Estimated by a model fitted to DFT

[ML-r2SCAN+rVV10] Pm3̄m ScRh₃(100)/F4̄3m HoAuSn(110) (remark: this method failed a lab check: work of separation): ideal work of separation (W_sep) = 3.73 J m-2
[ML-r2SCAN+rVV10] Pm3̄m FeNi₃(111)/P3̄m1 TiSe₂(0001): ideal work of separation (W_sep) = 1.45 J m-2
[ML-r2SCAN+rVV10] I4/mcm Ta2Ni(101) on Fd-3m Ge(100) (remark: this method failed a lab check: work of separation): ideal work of separation (W_sep) = 3.49 J m-2
[ML-r2SCAN+rVV10] P3̄m1 ZrTe₂(0001)/Fm3̄m InTe(110): ideal work of separation (W_sep) = 0.36 J m-2